La2HfNi (Cmcm) by ML-r²SCAN -> σ_abs/V for a small spherical nanoparticle in water at λ = 400–700 nm 15.2 μm²/μm³